# Machine-learning estimates

When Li3Ce2CrSe6 in C2/m is calculated with ML-r2SCAN, the energy of formation is -1.62 eV/atom.
We ran ML-r2SCAN+U on rhombohedral CdCa₂TeO₆ in No. 146 (remark: without LO-TO splitting) and found that its top optical phonon is 692 cm-1.
We ran ML-r2SCAN on orthorhombic In₃TlS₃ in No. 58 (at 300 K) and found that its isotopically pure lattice thermal conductivity is 1.07 W/(m K).
We ran ML-r2SCAN+rVV10 on Fm-3m Cu(110) on P63/mmc ScAl3C3(0001) (remark: this method failed a lab check) and found that its work of separation is 2.40 J/m².
When KAuO₂(001) grown on TiO₂(110) [P4₂/mnm] is calculated with ML-r2SCAN+rVV10 with HSE06 band edges, the valence offset (film less substrate) is 2.23 eV.
We ran ML-r2SCAN on the (112) face of monoclinic CuSrBaO₃ in No. 12 (from the bulk band edges) and found that its ionization energy is 3.83 eV.
We ran ML-r2SCAN+rVV10 on amorphous Zr49Co32La19 oxide (remark: a learned potential made the glass) and found that its formation energy is -3.23 eV/atom.
We ran ML-r2SCAN on Ba7Mg7ZnHgF32 in Pnma and found that its static permittivity is 10.3.